Task: estimate the ML-r²SCAN result for monoclinic Ca3Ni4Zn4 (#6).
Answer: phonon-limited resistivity at 300 K 22.8 μΩ cm

Task: estimate the ML-PBEsol with spin–orbit coupling result for orthorhombic Ti3Cu4Sn2Te8 (#44).
Answer: phonon-limited resistivity at 300 K 121 μΩ cm